# Predictions of a model fitted to DFT for materials that may not exist (not first-principles results)

## La2Mn2O7 (Fd-3m)
ML-DFT (r2SCAN) results
hole density of states mass: 4.6 m_e